Y₃IrRh₂Zn₃ [P-62m]
functional: ML-DFT (r2SCAN)
interband ε2 (5 eV): 6.0

MoIr₂Pt₃ [R-3m]
functional: ML-DFT (r2SCAN)
interband ε2 (5 eV): 6.6

Ho₁₅In₂Si₃Rh₄ [P4₂/mnm]
functional: ML-DFT (r2SCAN)
interband ε2 (5 eV): 7.2

Pr₂NiGa₁₂ [P4/nbm]
functional: ML-DFT (r2SCAN)
interband ε2 (5 eV): 7.3

Hf₂₀Sc₄C₃N₂₁ [Pmm2]
functional: ML-DFT (r2SCAN)
interband ε2 (5 eV): 4.8

Y2S4AgBi3 [P-4m2]
functional: ML-r2SCAN+rVV10
interband ε2 (5 eV): 7.6

Ba₆Nb₉Fe₁₂Mo₆O₂₃ [P6₃/m]
functional: ML-r2SCAN+rVV10
interband ε2 (5 eV): 5.5

HfAs [R3m]
functional: ML-DFT (r2SCAN)
interband ε2 (5 eV): 11